Machine-learning estimates, not calculations

Interstitial F next to interstitial Na in wurtzite GaN [P63mc] was studied in estimated HSE06, where its pair binding energy at total charge +1 equals 0.47 eV.
Within surrogate HSE06, a nearest-neighbor pair of tin in place of one gallium atom and a selenium atom occupying an oxygen site in InGaZnO4 [P2/m] (an ordered alloy) is found to have a binding energy for Se_O(+1) + Sn_Ga(+1) → Se_O–Sn_Ga(+2) of -0.5 eV.